Estimates for ideal, clean interfaces

formula; theory; remark; interface separation energy [J/m^2]
ruthenium aluminide (100) on a Co2FeAl(100) substrate; ML-r2SCAN+rVV10; -; 4.58
nickel disilicide (110) on a tin telluride (110) substrate; ML-r2SCAN+rVV10; this method failed a lab check: work of separation; 0.84
MgAu(110) on an orthorhombic perovskite barium titanate (010) substrate; ML-r2SCAN+rVV10; this method failed a lab check: work of separation; 1.36
C2/c Cu6Sn5(100) on Pm-3m KZnF3(110); ML-r2SCAN+rVV10; this method failed a lab check: work of separation; 0.5
Fm-3m Pt(100) on P63/mmc Hf(0001); ML-r2SCAN+rVV10; -; 6.99
Ti2GaC(0001) on a scandium niobate (010) substrate; ML-r2SCAN+rVV10; this method failed a lab check: work of separation; 2.76
ScNi2(111) on an indium antimonide (111)A substrate; ML-r2SCAN+rVV10; this method failed a lab check: work of separation; 2.28
β-Co(111) on a lead(100) substrate; ML-r2SCAN+rVV10; -; 2.13